Estimated by a model fitted to DFT

Task: estimate the estimated HSE06 result for the Mn_Zn–Cl_i complex in zinc-blende ZnTe (remark: shallow levels aren't counted).
Answer: (1+/0) level relative to the valence band maximum 0.44 eV

Q: What does ML-predicted HSE06 give for Te migration by the interstitial mechanism in ZnSe (space group F-43m) (zinc-blende, charge -2)?
A: The migration barrier is 1.08 eV.